Output of a DFT surrogate for known or invented materials

formula; space group; method; v_F,rms [×10⁵ m/s]
hexagonal nickel germanide (Ni₃Ge); No. 194; ML-DFT (r2SCAN); 3.74
La4AuAl; P21/m; ML-DFT (r2SCAN); 2.59
monoclinic Sc-Rh-Fe compound Sc₂Rh₃Fe₂; No. 12; ML-DFT (r2SCAN); 3.39
monoclinic strontium gold silicide (Sr₂Au₂Si); No. 15; ML-DFT (r2SCAN); 3.95